Predictions of a model fitted to DFT for real and hypothetical materials

Calculations on a vacant oxygen site in holmium gallium oxide Ho₃Ga₅O₁₂ (space group Ia3̄d, cubic) with ML-r2SCAN with HSE06 band edges (remark: further charges may be stable; 4f levels left out) yield a (+/0) level relative to the valence band maximum of 3.0 eV.
Calculations on a vacant oxygen site in sodium yttrium manganese oxide NaYMnO₄ (space group Pbcm, orthorhombic) with ML-DD-RSH-CAM (remark: further charges may be stable) yield a (+/0) level relative to the valence band maximum of 2.8 eV.
Calculations on a vacant nitrogen site in C₂H₈Br₂N₂Zn (space group Ima2, orthorhombic) with ML-DD-RSH-CAM (remark: further charges may be stable) yield a (+/0) level relative to the valence band maximum of 3.3 eV.
Calculations on interstitial O in Ca2(SO4)(OH)2 (space group C2/c) with ML-r2SCAN with HSE06 band edges (remark: further charges may be stable) yield a (+/0) level relative to the valence band maximum of 1.3 eV.
With ML-DFT-HSE06, we obtain for V on In's site in Sr3In2P4 (space group Pnnm) (remark: further charges may be stable) a (+/0) level relative to the valence band maximum of 0.3 eV.
Calculations on an aluminum-for-magnesium substitution in ordered Cs₀.₅K₀.₅MgP (space group P4mm, tetragonal) with ML-r2SCAN+rVV10 with HSE06 band edges (remark: further charges may be stable) yield a (+/0) level relative to the valence band maximum of 2.1 eV.
With ML-r2SCAN with HSE06 band edges, we obtain for Ge on Sc's site in AgScSe2 (space group P-3m1) (remark: further charges may be stable) a (+/0) level relative to the valence band maximum of 0.4 eV.
With ML-r2SCAN with HSE06 band edges, we obtain for As on O's site in Bi4Ge3O12 (space group I-43d) (remark: further charges may be stable) a (+/0) level relative to the valence band maximum of 2.0 eV.